# A fitted model's guesses for real and hypothetical materials (not calculations)

We ran ML-r2SCAN+rVV10 with HSE06 band edges on NiAl(110) on Ti-ended PbTiO3(100) (tetragonal perovskite structure) and found that its electron barrier is 0.55 eV.
When Ca-terminated CaTiO3 (010) covered by Ru (0001) is calculated with ML-r2SCAN+rVV10 with HSE06 band edges, the electron barrier is 1.05 eV.
We ran ML-r2SCAN+rVV10 with HSE06 band edges on BaO-terminated BaTiO3 (001) covered by La (111) and found that its electron barrier is 0.06 eV.
We ran ML-r2SCAN+rVV10 with HSE06 band edges on baddeleyite-structured ZrO2 (111) covered by CuZn (110) and found that its electron barrier is 1.32 eV.
We ran ML-r2SCAN+rVV10 with HSE06 band edges on Hf-terminated SrHfO3 (101) covered by Mo (110) and found that its electron barrier is 2.08 eV.
We ran ML-r2SCAN+rVV10 with HSE06 band edges on corundum-structured In2O3 (0001) covered by V (110) and found that its electron barrier is -0.74 eV.
We ran ML-r2SCAN+rVV10 with HSE06 band edges on Ca-terminated CaTiO3 (010) covered by Zr (0001) and found that its electron barrier is 0.23 eV.
When BaF2 (111) covered by Ir (111) is calculated with ML-r2SCAN+rVV10 with HSE06 band edges, the electron barrier is 4.20 eV.
When B2O3 (01−11) covered by Sb (0001) is calculated with ML-r2SCAN+rVV10 with HSE06 band edges, the electron barrier is 3.17 eV.
We ran ML-r2SCAN+rVV10 with HSE06 band edges on polar orthorhombic hafnia-structured ZrO2 (210) covered by Cu (001) and found that its electron barrier is 1.95 eV.
When Pt3Sn(111) on ZrO2(100) (polar orthorhombic hafnia structure) is calculated with ML-r2SCAN+rVV10 with HSE06 band edges, the electron barrier is 1.85 eV.
We ran ML-r2SCAN+rVV10 with HSE06 band edges on MgO (001) covered by Tl (0001) and found that its electron barrier is 3.42 eV.
We ran ML-r2SCAN+rVV10 with HSE06 band edges on corundum-structured Al2O3 (0001) covered by TiN (001) and found that its electron barrier is 3.69 eV.
When rutile-structured SiO2 (110) covered by Pb (111) is calculated with ML-r2SCAN+rVV10 with HSE06 band edges, the electron barrier is 2.66 eV.
We ran ML-r2SCAN+rVV10 with HSE06 band edges on diamond-structured C (111) covered by Pb (111) and found that its electron barrier is 3.77 eV.
We ran ML-r2SCAN+rVV10 with HSE06 band edges on LaPO4 (010) covered by Ir (111) and found that its electron barrier is 4.26 eV.
When Tl(0001) on ZrO2-ended BaZrO3(001) (cubic perovskite structure) is calculated with ML-r2SCAN+rVV10 with HSE06 band edges, the electron barrier is 1.48 eV.
We ran ML-r2SCAN+rVV10 with HSE06 band edges on YF3 (111) covered by Al (001) and found that its electron barrier is 3.42 eV.
When YF3 (001) covered by Pb (111) is calculated with ML-r2SCAN+rVV10 with HSE06 band edges, the electron barrier is 4.16 eV.
When Pt3Sn(111) on SnO(001) (litharge structure) is calculated with ML-r2SCAN+rVV10 with HSE06 band edges, the electron barrier is -0.18 eV.
When YAlO3 (100) covered by Fe (110) is calculated with ML-r2SCAN+rVV10 with HSE06 band edges, the electron barrier is 3.04 eV.
When tetragonal zirconia-structured ZrO2 (101) covered by Zr (0001) is calculated with ML-r2SCAN+rVV10 with HSE06 band edges, the electron barrier is 1.12 eV.
When NaTaO3 (001) covered by Sn (100) is calculated with ML-r2SCAN+rVV10 with HSE06 band edges, the electron barrier is 0.07 eV.
We ran ML-r2SCAN+rVV10 with HSE06 band edges on SrMoO4 (001) covered by Cd (0001) and found that its electron barrier is 0.78 eV.